Properties predicted by machine learning for materials that may not exist (not first-principles results):

YAgRb₂Cl₆ (P2₁/c) was studied in ML-r2SCAN+rVV10, where its estimated least direct gap equals 4.34 eV.
Within ML-DFT (r2SCAN), La4Ti2SnO12 (R-3) is found to have an electron polaron mass of 13.4 m_e.
Within ML-r2SCAN shifted to the HSE06 gap, PbNiSe (Pca2₁) is found to have a direct absorption at 589 nm of 65.5 per μm.
BaLa3Fe3WO13 (P-62m) was studied in ML-r2SCAN+U and HSE06, where its elastic constant (C12) equals 112 GPa.